cubic barium stannate (110) on a tetragonal AlInP$_{2}$ (100) [zincblende (110)] substrate
functional: ML-r2SCAN+rVV10 with HSE06 band edges
valence band discontinuity ΔE$_{v}$ (positive if higher in BaSnO$_{3}$): -2.72 eV

orthorhombic LaAsTe (001) on a rhombohedral strontium nitride bromide (10-14) substrate
functional: ML-r2SCAN+rVV10 with HSE06 band edges
valence band discontinuity ΔE$_{v}$ (positive if higher in LaAsTe): 1.01 eV

tetragonal tungsten trioxide (001) on an orthorhombic indium phosphate (001) substrate, coincidence cell 3
functional: ML-r2SCAN+rVV10 with HSE06 band edges
valence band discontinuity ΔE$_{v}$ (positive if higher in WO$_{3}$): -1.06 eV

P-4m2 HgCdTe2(100) [zincblende (110)] on P63/mmc MoTe2(0001)
functional: ML-r2SCAN+rVV10 with HSE06 band edges
valence band discontinuity ΔE$_{v}$ (positive if higher in HgCdTe$_{2}$): 0.05 eV

trigonal lanthanum oxide (01-11) on a BiInS$_{3}$ (001) [Pcca] substrate
functional: ML-r2SCAN+rVV10 with HSE06 band edges
valence band discontinuity ΔE$_{v}$ (positive if higher in La$_{2}$O$_{3}$): -0.69 eV

trigonal magnesium bromide (0001) on a silicon carbide (110) [F-43m] substrate
functional: ML-r2SCAN+rVV10 with HSE06 band edges
valence band discontinuity ΔE$_{v}$ (positive if higher in MgBr$_{2}$): -1.66 eV

B3 beryllium telluride (110) on a rhombohedral yttrium oxyfluoride (0001) substrate
functional: ML-r2SCAN+rVV10 with HSE06 band edges
valence band discontinuity ΔE$_{v}$ (positive if higher in BeTe): 3.66 eV

R-3m Sr3V2O8(01-15) on I-42d CuInS2(103)
functional: ML-r2SCAN+rVV10 with HSE06 band edges
valence band discontinuity ΔE$_{v}$ (positive if higher in Sr$_{3}$V$_{2}$O$_{8}$): -3.20 eV

tetragonal Ba$_{4}$Sb$_{2}$O (101) on a tetragonal silver aluminum selenide (110) substrate
functional: ML-r2SCAN+rVV10 with HSE06 band edges
valence band discontinuity ΔE$_{v}$ (positive if higher in Ba$_{4}$Sb$_{2}$O): 1.56 eV

cubic gallium antimonide (110) on a B1 sodium hydride (100) substrate
functional: ML-r2SCAN+rVV10 with HSE06 band edges
valence band discontinuity ΔE$_{v}$ (positive if higher in GaSb): 2.04 eV

tetragonal InGaAs$_{2}$ (112) [zincblende (110)] on a cubic germanium telluride (110) substrate, coincidence cell 2
functional: ML-r2SCAN+rVV10 with HSE06 band edges
valence band discontinuity ΔE$_{v}$ (positive if higher in InGaAs$_{2}$): -0.54 eV

trigonal calcium iodide (0001) on a cubic silicon (100) substrate, coincidence cell 2
functional: ML-r2SCAN+rVV10 with HSE06 band edges
valence band discontinuity ΔE$_{v}$ (positive if higher in CaI$_{2}$): -1.98 eV